{"formula": "H-terminated diamond(001) with a Sc₃CoC₄ overlayer", "xc": "ML-DFT-r2SCAN", "interface energy [J/m²]": 1.66}
{"formula": "InₓAl₁₋ₓP (x = 0.75)–In₀.₃₁₂₅Ga₀.₆₈₇₅As₀.₉₃₇₅P₀.₀₆₂₅ heterointerface (substrate: InP(001))", "xc": "ML-HSE06 + spin-orbit coupling", "remark": "this method failed a lab check", "electron barrier from the first layer into the second [eV]": -0.58}
{"formula": "C₇H₁₁Cl₄N₂Sb", "sg": "C2/c", "xc": "ML-r2SCAN+rVV10", "hole mass [m_e]": 4.8}
{"formula": "Y₆ZnSe₄", "sg": "Cmcm", "case": "(131)-oriented surface", "xc": "ML-RPBE", "adsorption energy of H by RPBE [eV]": -0.91}
{"formula": "BaAl2Se4", "sg": "Cccm", "xc": "ML-r2SCAN+rVV10", "mean electron mass [electron masses]": 0.52}
{"formula": "Ca₂RuH₆", "sg": "Fm-3m", "case": "migration of the Ca vacancy, path: the easiest", "xc": "ML-HSE06 on a learned potential's paths", "migration barrier [eV]": 1.91}
{"formula": "InGaP₂(110) with an Y₃Si₅ overlayer", "xc": "ML-DFT-r2SCAN", "interface energy [J/m²]": -0.19}
{"formula": "Pd(111) on HfO₂(111) (baddeleyite type)", "xc": "ML-r2SCAN+rVV10", "remark": "this method failed a lab check", "work of separation [J/m²]": 1.29}
{"formula": "PdSeS in bilayer form", "xc": "ML-r2SCAN+rVV10", "remark": "this method failed a lab check", "work of separation [J/m²]": 0.413}
{"formula": "RbNa₃Rh₂O₆", "sg": "C2/m", "xc": "ML-DFT-r2SCAN", "energy of formation [eV per atom]": -1.34}
{"formula": "C₉H₈N₂O₂S", "sg": "P2₁", "xc": "ML-r2SCAN+rVV10", "estimated band gap [eV]": 3.14}
{"formula": "amorphous Zr₀.₆₅Al₀.₁₇Y₀.₁₈O₁.₄₆₇N₀.₂₃₉", "xc": "ML-r2SCAN+rVV10", "remark": "a learned potential made the glass", "density [g/cm³]": 5.14}
{"formula": "ScS₂", "sg": "P-3m1", "xc": "ML-vdW-DF3-opt2", "energy of formation [eV per atom]": -1.48}
{"formula": "Al5P3S3", "sg": "Pmm2", "xc": "ML-DFT-r2SCAN", "static permittivity": 8.3}
{"formula": "amorphous 43.9Ga₂O₃–56.1SrO (mol%)", "xc": "ML-DFT-r2SCAN", "remark": "a learned potential made the glass", "formation energy [eV/atom]": -2.57}
{"formula": "amorphous As91Sr9 oxide", "xc": "ML-DFT-r2SCAN", "remark": "a learned potential made the glass", "estimated gap with tail states [eV]": 3.09}
{"formula": "film of Sn(100) [I4₁/amd] on Mg₂V₂O₇(001) [P-1]", "xc": "ML-r2SCAN+rVV10", "remark": "this method failed a lab check", "work of separation [J/m²]": 0.38}
{"formula": "NaPdPu2S4", "sg": "Cmcm", "xc": "ML-DFT-r2SCAN", "energy of formation [eV per atom]": -1.66}
{"formula": "Fm-3m TaC(100) on Fm-3m PoO2(110)", "xc": "ML-r2SCAN+rVV10", "remark": "this method failed a lab check", "work of separation [J/m²]": 1.75}
{"formula": "Dy₂MgPtO₆", "sg": "P2₁/c", "xc": "ML-DFT-r2SCAN", "static permittivity": 15.0}
{"formula": "NaBaNi₂Ge₄", "sg": "Amm2", "xc": "ML-DFT-r2SCAN", "estimated band gap [eV]": 0.00}
{"formula": "SrGeO₂", "sg": "P1", "case": "temperature: 300", "xc": "ML-DFT-r2SCAN", "mean lattice thermal conductivity with one isotope of each element at 300 K by the Boltzmann equation in r2SCAN [W/(m K)]": 1.92}
{"formula": "AuSn", "sg": "P6₃/mmc", "case": "Au and Sn on each other's sites, charge: 0", "xc": "ML-DFT-r2SCAN", "energy to exchange two nearby atoms [eV]": 1.26}
{"formula": "KMgInF₆", "sg": "P-31c", "xc": "ML-r2SCAN+rVV10", "hole mass [m_e]": 26.4}
{"formula": "LiAg2Cl3", "sg": "P-1", "xc": "ML-r2SCAN+rVV10", "energy of formation [eV per atom]": -1.11}
{"formula": "Zn₃Te₂S", "sg": "Cmc2₁", "xc": "ML-r2SCAN+rVV10", "shear modulus [GPa]": 27.7}
{"formula": "Fm-3m Pd(110) on P63mc ZnO(11-20)", "xc": "ML-r2SCAN+rVV10", "remark": "this method failed a lab check", "work of separation [J/m²]": 1.66}
{"formula": "YSF(0001) [P6₃/mmc] with a HfC(100) [Fm-3m] overlayer", "xc": "ML-r2SCAN+rVV10 with HSE06 band edges", "remark": "this method failed a lab check", "electron barrier [eV]": 0.93}
{"formula": "Cu₂₁W₁₁Te₄S₄₀", "sg": "C2", "xc": "ML-DFT-r2SCAN", "energy of formation [eV per atom]": -0.49}
{"formula": "Sc₃CSbN", "sg": "P-3m1", "case": "(0001)-oriented surface", "xc": "ML-DFT-r2SCAN", "surface energy [J/m²]": 0.95}
{"formula": "9R copper", "case": "dilute Te solute", "xc": "ML-r2SCAN+rVV10", "heat of solution from its element [eV]": 1.23}
{"formula": "Ba(110) on TiSi₂(010) (C49 type)", "xc": "ML-r2SCAN+rVV10", "remark": "this method failed a lab check", "work of separation [J/m²]": 1.76}